HfCuCr (Imma)
functional: ML-r²SCAN
localized surface plasmon resonance quality factor −ε1/ε2 at 633 nm: 0.11

SnInPt (P4/nmm, #129)
functional: ML-r²SCAN
localized surface plasmon resonance quality factor −ε1/ε2 at 633 nm: 0.21

Pd₈Y₂C₃O₃ (C2/m, #12)
functional: ML-r²SCAN
localized surface plasmon resonance quality factor −ε1/ε2 at 633 nm: 0.06

InSnPd₆ (P4/mmm, #123)
functional: ML-r²SCAN
localized surface plasmon resonance quality factor −ε1/ε2 at 633 nm: 0.35

PdCoW₂ (I4/mmm, #139)
functional: ML-r²SCAN
localized surface plasmon resonance quality factor −ε1/ε2 at 633 nm: 0.19

RhFe₆In₉Y₄ (I-42m, #121)
functional: ML-r²SCAN
localized surface plasmon resonance quality factor −ε1/ε2 at 633 nm: 0.10

ScMgPt (Cmcm)
functional: ML-r²SCAN
localized surface plasmon resonance quality factor −ε1/ε2 at 633 nm: 0.42

Cu₄PtPd₂ (P-1, #2)
functional: ML-r²SCAN
localized surface plasmon resonance quality factor −ε1/ε2 at 633 nm: 0.48

CrTc₃Hf₄ (Pmmm, #47)
functional: ML-r²SCAN
localized surface plasmon resonance quality factor −ε1/ε2 at 633 nm: 0.03

Ir₈Ni₂Ta (C2/m, #12)
functional: ML-r²SCAN
localized surface plasmon resonance quality factor −ε1/ε2 at 633 nm: 0.38

Zn₂MoTi₅ (I4/mmm, #139)
functional: ML-r²SCAN
localized surface plasmon resonance quality factor −ε1/ε2 at 633 nm: 0.01

PdMg₃ (Pmmm, #47)
functional: ML-r²SCAN
localized surface plasmon resonance quality factor −ε1/ε2 at 633 nm: 1.23

MgLa₄S₅ (I4/m, #87)
functional: ML-r²SCAN
localized surface plasmon resonance quality factor −ε1/ε2 at 633 nm: 0.73

Sn₂RhBa (Cmcm, #63)
functional: ML-r²SCAN
localized surface plasmon resonance quality factor −ε1/ε2 at 633 nm: 0.06

AuNi₈La₃ (R3m, #160)
functional: ML-r²SCAN
localized surface plasmon resonance quality factor −ε1/ε2 at 633 nm: 0.05

Sn₃LiS₄ (Pm-3m, #221)
functional: ML-r²SCAN
localized surface plasmon resonance quality factor −ε1/ε2 at 633 nm: 0.00

La3GaSi (P21/m)
functional: ML-r²SCAN
localized surface plasmon resonance quality factor −ε1/ε2 at 633 nm: 0.06

NiTaCa₂ (P4/mmm, #123)
functional: ML-r²SCAN
localized surface plasmon resonance quality factor −ε1/ε2 at 633 nm: 0.36

ScCoSi (I4/mmm, #139)
functional: ML-r²SCAN
localized surface plasmon resonance quality factor −ε1/ε2 at 633 nm: 0.02

Ir₈LaY₃ (P4mm, #99)
functional: ML-r²SCAN
localized surface plasmon resonance quality factor −ε1/ε2 at 633 nm: 0.33

AlZnScY (F-43m, #216)
functional: ML-r²SCAN
localized surface plasmon resonance quality factor −ε1/ε2 at 633 nm: 0.02

Au₅Ag₂V₆Se₂₀ (Cm, #8)
functional: ML-r²SCAN+rVV10
localized surface plasmon resonance quality factor −ε1/ε2 at 633 nm: 0.00

AlCrCu₂ (Fm-3m, #225)
functional: ML-r²SCAN
localized surface plasmon resonance quality factor −ε1/ε2 at 633 nm: 0.48

In₂ZnLa₄ (R-3m, #166)
functional: ML-r²SCAN
localized surface plasmon resonance quality factor −ε1/ε2 at 633 nm: 0.09